Surrogate-model predictions

I41/amd Sn(101) on F-43m GaSb(110) / ML-estimated r2SCAN+rVV10 (remark: this method failed a lab check: work of separation) / W<sub>sep</sub>: 0.8 J m-2
B<sub>2</sub>O<sub>3</sub> (01−11) covered by Ta (110) / ML-estimated r2SCAN+rVV10 (remark: this method failed a lab check: a work of adhesion's change between two substrates) / W<sub>sep</sub>: 1 J m-2
CaAgP (10-10) (P-62m)/BaTe (100) (Fm-3m) stack / ML-estimated r2SCAN+rVV10 / W<sub>sep</sub>: 0.8 J m-2
MgSiAs<sub>2</sub> (001) (I-42d)/CaMg<sub>2</sub>As<sub>2</sub> (10-11) (P-3m1) stack / ML-estimated r2SCAN+rVV10 / W<sub>sep</sub>: 0.7 J m-2
WTe<sub>2</sub> (001) (Pmn2<sub>1</sub>)/Ba<sub>2</sub>Nb<sub>5</sub>O<sub>9</sub> (001) (P4/mmm) stack / ML-estimated r2SCAN+rVV10 / W<sub>sep</sub>: 0.9 J m-2
NiAl (110) (Pm-3m)/Mg<sub>2</sub>GeO<sub>4</sub> (110) (Fd-3m) stack / ML-estimated r2SCAN+rVV10 (remark: this method failed a lab check: work of separation) / W<sub>sep</sub>: 1.8 J m-2
NiSb (0001) (P6<sub>3</sub>/mmc)/V<sub>3</sub>Ge (111) (Pm-3n) stack / ML-estimated r2SCAN+rVV10 / W<sub>sep</sub>: 4.5 J m-2
Lu (0001) (P6<sub>3</sub>/mmc)/VP (10-10) (P6<sub>3</sub>/mmc) stack / ML-estimated r2SCAN+rVV10 / W<sub>sep</sub>: 3.2 J m-2